Output of a DFT surrogate for known or invented materials (not calculations)

When the (130) surface of Sr3C4Te (Immm) is calculated with ML-DFT (r2SCAN), the specific surface energy is 0.4 J/m^2.